According to ML-DFT (r2SCAN), BeFePt₂ (I4/mmm) (remark: without LO-TO splitting) has a maximum zone-center phonon frequency (no LO-TO splitting) of 431 1/cm.
At the ML-DFT (r2SCAN) level, non-crystalline Hf₀.₈₃Zn₀.₀₉Lu₀.₀₈O₀.₇₅N₀.₇₅ (remark: a learned potential made the glass) shows an ε(0) of 24.0.
At the ML-hybrid DFT (HSE06) level, Be₂LiPS₈Zn₃ (Imm2) shows an ε_inf of 4.97.
According to ML-r2SCAN+rVV10, non-crystalline (Nb₂O₅)₀.₄₇(La₂O₃)₀.₄₁(Al₂O₃)₀.₁₂ (remark: a learned potential made the glass) has a formation energy of -3.32 eV/atom.
According to ML-r2SCAN+rVV10, the (102̄) Br₂CsF₇ surface (P2₁/c) has a surface formation energy of 0.20 J m-2.
At the ML-DFT (r2SCAN) level, CaSi₄Te₈Ti₈ (R3̄m) shows a ΔE_f of -0.87 eV/atom.
At the ML-DFT (r2SCAN) level, C₂₄H₂₄FeN₆O₂Se₂ (P1̄) shows a clamped-ion permittivity ε_∞ computed with the r2SCAN functional of 3.40.
According to ML-r2SCAN+rVV10, a Ni(111) contact to monolayer GeS has a work of separation without relaxation of 2.14 J m-2.